Surrogate-model predictions

With ML-estimated r²SCAN+rVV10, we obtain for a film of Pt2Si (112) on TaMoN (001) a separation work of 1.88 J/m2.